Estimates for ideal, clean interfaces

formula	functional	remark	result
cubic BN(100)/rhombohedral LaAlO3(01-12) stack	ML-predicted r2SCAN+rVV10	-	interface separation energy 2.97 J m⁻²
Sb(0001) on YVO4(100) (zircon type)	ML-predicted r2SCAN+rVV10	this method failed a lab check: a work of adhesion's change between two substrates	work of interfacial separation per unit area 0.36 J m⁻²
fcc Au(111)/cubic LuRh2(111) stack	ML-predicted r2SCAN+rVV10	-	interface separation energy 3.31 J m⁻²
P21/m TiS3(10-1) on Fm-3m Tl2PtCl6(110)	ML-predicted r2SCAN+rVV10	-	interface separation energy 0.3 J m⁻²
CsCl-type HoHg(100)/rhombohedral Ni3Se2(10-11) stack	ML-predicted r2SCAN+rVV10	-	interface separation energy 2.76 J m⁻²
tetragonal HfSiS(001)/tetragonal PbClF(001) stack	ML-predicted r2SCAN+rVV10	this method failed a lab check: work of separation	interface separation energy 0.26 J m⁻²
orthorhombic V3B4(001)/trigonal Ta2C(01-11) stack	ML-predicted r2SCAN+rVV10	-	interface separation energy 5.37 J m⁻²
orthorhombic TiGe2(010)/rhombohedral TlSbTe2(0001) stack	ML-predicted r2SCAN+rVV10	this method failed a lab check: work of separation	interface separation energy 0.54 J m⁻²
orthorhombic Pd3B(110)/hexagonal Ru(10-11) stack	ML-predicted r2SCAN+rVV10	-	interface separation energy 4.26 J m⁻²
trigonal La2O2S(0001)/tetragonal Ba2CaWO6(101) stack	ML-predicted r2SCAN+rVV10	-	interface separation energy 0.92 J m⁻²
cubic Ir(110)/cubic BN(110) stack	ML-predicted r2SCAN+rVV10	this method failed a lab check: work of separation	interface separation energy 2.1 J m⁻²
trigonal Ti3O(0001)/trigonal CaMg2N2(0001) stack	ML-predicted r2SCAN+rVV10	this method failed a lab check: work of separation	interface separation energy 1.78 J m⁻²